# Properties predicted by machine learning for known or invented materials (not calculations)

Task: estimate the ML-r²SCAN+rVV10 and r²SCAN result for orthorhombic Mg₃P₄ (magnesium phosphide) in Fdd2, #43.
Answer: longitudinal piezoelectric d constant maximised over direction 3 pC/N

Task: estimate the ML-r²SCAN+U result for orthorhombic YCoO₃.
Answer: ΘD from the first moment of the phonon DOS 737 K